Surrogate-model predictions

Within ML-HSE06, Pd on Si's site next to interstitial Cl in silicon is found to have a binding energy in the neutral charge state of 1.47 eV.
Within surrogate HSE06, a complex of the Ga-on-Si substitution and the Na interstitial at nearest-neighbour separation in 3C-SiC is found to have a complex binding energy for total charge 0 of 0.69 eV.
Within ML-HSE06, C at an O site next to W substituting for Hf in polar orthorhombic HfO2 is found to have a binding energy (positive if they attract) (C_O(-2) + W_Hf(0) → C_O–W_Hf(-2)) of 0.78 eV.
The nearest-neighbour pair of a single Ta atom replacing Zr and substitutional Sb on the Zr site in monoclinic ZrO2 was studied in surrogate HSE06, where its binding energy (positive if they attract) (Sb_Zr(-1) + Ta_Zr(+1) → Sb_Zr–Ta_Zr(0)) equals 0.27 eV.